Rough figures, taken from calculations and perturbed at random.

The value we adopt for the approximate r2SCAN transition level above valence band (+7/+5) of C on O's site next to interstitial Cu in monoclinic HfO2 (P21/c) (remark: C_O–Cu_i(+7) may not be converged; C_O–Cu_i(+5) may not be converged; a level of C_O–Cu_i may be missing) is about 1.42 eV.
When the interface of InGaP (75% In) with InGaAs (68.75% In) on a (001) InP substrate is treated with approximate HSE06 + SOC, the electron barrier from the first layer into the second is -0.45 eV.
Turning to crystalline W3Hf on amorphous ZrO2 with 2 O/nm² between them (remark: a learned potential made the glass), the approximate r2SCAN unrelaxed work of separation amounts to 3.37 J/m².
The approximate HSE06 number for the transition level above valence band (+2/0) of a complex of Ta on the Zr site and H at an interstitial site (Ta_Zr–H_i) in monoclinic zirconia (P21/c, no. 14) is 3.83 eV.
The approximate r2SCAN functional places the metastable transition level above valence band (+2/+1) for a complex of S on the O site and Sr on the Hf site (S_O–Sr_Hf) in monoclinic hafnium oxide (P21/c, no. 14) at 1.2 eV.
If you need the partition energy (inside Ge less inside Si) for the Ge/Si(001) heterojunction with Se on an interfacial Ge or Si site (1.69 x 10^14 cm^-2), approximate HSE06 gives about 0.2 eV.
For a complex of F on the O site and H at an interstitial site (F_O–H_i) in cubic yttrium oxide (Ia-3, no. 206), the binding energy (positive if they attract) (between neutral defects) expected from approximate HSE06 is about 3.21 eV.
For substitutional Bi on Ge or Si sites at the Si/Si0.75Ge0.25(001) heterointerface (0.83 x 10^14 cm^-2) (remark: the alloy is an ordered stand-in), the approximate r2SCAN segregation energy (from the interior of Si) is about -0.03 eV.
Within the approximate HSE06 approximation, the binding energy (positive if they attract) (between neutral defects) for Al on Hf's site next to Mg on Hf's site in HfZrO4 (Pc, an ordered alloy) (remark: the host may rearrange around Al_Hf–Mg_Hf(0); the host may rearrange around Mg_Hf(0)) takes the value about 1.4 eV.
Property: top of the highest hop in which the guest moves; system: Te migration by the vacancy mechanism in AlAs (F-43m, zinc-blende, on As's site, paired with a vacancy of As, charge +2) (remark: The guest and the vacancy have formal charges of one sign, so they may repel, and be kept together only by the definition); approximate r2SCAN value: about 2.02 eV.
The approximate r2SCAN prediction for the metastable transition level above valence band (0/-1) of a complex of F at an interstitial site and O at an interstitial site (F_i–O_i) in zinc-blende Si0.5Ge0.5 (ordered alloy phase) is about 0.24 eV.
The approximate r²SCAN with HSE06 band edges value of the hole barrier for a TaSi2/Si(001) Schottky junction, with interfacial Al (remark: this method failed its lab check) is about 0.24 eV.
Modelling a complex of Zr on the Hf site and an O-site vacancy (Zr_Hf–V_O) in hafnium oxide (Pca21, no. 29) with approximate PBE0, one finds that the transition level above valence band (0/-1) is 5.22 eV.
For Nb-doped Cu at 500 K, the free energy of segregation to grain boundaries expected from approximate r2SCAN is -0.80 eV.
[approximate r2SCAN] The activation energy of diffusion for V_Nb-mediated Pt_Nb diffusion in niobium (Im-3m, no. 229, bcc) is about 4.11 eV.
As for Ru solute in hcp Co at 450 K, the free energy of segregation to grain boundaries with approximate r2SCAN comes out at -0.03 eV.
